These calculated values have been blurred a little, so none is exact

GaN (gallium nitride), fluorine-for-nitrogen substitution neighboring a cadmium-for-gallium substitution by approximate HSE06 → binding energy (positive if they attract) (Cd_Ga(-1) + F_N(0) → Cd_Ga–F_N(-1)) 0.65 eV
beta-silicon nitride, titanium-for-silicon substitution neighboring a carbon-for-silicon substitution by approximate HSE06 (remark: some electrons of C_Si–Ti_Si(-4) may be the host's own; C_Si–Ti_Si(-4) may not be converged; C_Si(-4) can rearrange into a lower defect; some electrons of C_Si(-4) may be the host's own; C_Si(-4) may not be converged) → binding energy (positive if they attract) (Fermi level at the conduction band's bottom) -0.82 eV
monoclinic gallium oxide, oxygen vacancy neighboring a magnesium-for-gallium substitution by approximate HSE06 → binding energy (positive if they attract) (Mg_Ga(-1) + v_O(+2) → Mg_Ga–v_O(+1)) 0.92 eV
wurtzite AlN (P63mc), Ti on Al's site next to Y on Al's site by approximate HSE06 → binding energy (positive if they attract) (Ti_Al(0) + Y_Al(0) → Ti_Al–Y_Al(0)) -0.16 eV
bixbyite In2O3 (Ia-3), W on In's site next to Zn on In's site by approximate HSE06 → binding energy (positive if they attract) (W_In(+3) + Zn_In(-1) → W_In–Zn_In(+2)) 1.6 eV
alpha-quartz SiO2 (P3221), F on O's site next to N on O's site by approximate HSE06 (remark: F_O–N_O(+1) has rearranged away from the named sites) → binding energy (positive if they attract) (Fermi level at the valence band's top) -0.46 eV
HfZrO4 (HZO) (#7), yttrium-for-hafnium substitution neighboring a tungsten-for-hafnium substitution, ordered arrangement of the alloy atoms by approximate HSE06 → binding energy (positive if they attract) (W_Hf(-1) + Y_Hf(-1) → W_Hf–Y_Hf(-2)) -0.19 eV
Si (silicon), lithium interstitial neighboring platinum at a substitutional site by approximate HSE06 → binding energy (positive if they attract) (between neutral defects) 0.97 eV
2H-molybdenum disulfide (#194), molybdenum vacancy neighboring a nitrogen-for-sulfur substitution by approximate HSE06 (remark: N_S–v_Mo(-1) can rearrange into a lower defect; N_S–v_Mo can rearrange into a lower defect) → binding energy (positive if they attract) (N_S(0) + v_Mo(-1) → N_S–v_Mo(-1)) 1.07 eV
zinc-blende GeSi (#216), fluorine interstitial neighboring a gallium-for-silicon substitution, ordered arrangement of the alloy atoms by approximate HSE06 (remark: Ga_Si–F_i(0) can rearrange into a lower defect; Ga_Si–F_i can rearrange into a lower defect; F_i can rearrange into a lower defect) → binding energy (positive if they attract) (between neutral defects) 0.92 eV
baddeleyite (zirconia), hydrogen interstitial neighboring a carbon-for-oxygen substitution by approximate HSE06 (remark: C_O–H_i(+5) may not be converged; the host may rearrange around C_O(+4)) → binding energy (positive if they attract) (C_O(+4) + H_i(+1) → C_O–H_i(+5)) 0.36 eV
Ge (germanium), silicon at a substitutional site neighboring indium at a substitutional site by approximate HSE06 → binding energy (positive if they attract) (In_Ge(-1) + Si_Ge(0) → In_Ge–Si_Ge(-1)) 0.3 eV
alpha-alumina (#167), copper interstitial neighboring a carbon-for-oxygen substitution by approximate HSE06 (remark: a level of C_O–Cu_i may be missing) → binding energy (positive if they attract) (C_O(-1) + Cu_i(+1) → C_O–Cu_i(0)) 2.09 eV
monoclinic hafnium oxide (#14), zirconium-for-hafnium substitution neighboring an yttrium-for-hafnium substitution by approximate HSE06 (remark: the host may rearrange around Y_Hf(+1)) → binding energy (positive if they attract) (Fermi level at the host's own trapped hole's level) 0.12 eV
2H-tungsten diselenide (#194), selenium vacancy neighboring a rhenium-for-tungsten substitution by approximate HSE06 (remark: the donor level of Re_W is probably too deep) → binding energy (positive if they attract) (Fermi level at the conduction band's bottom) 0.55 eV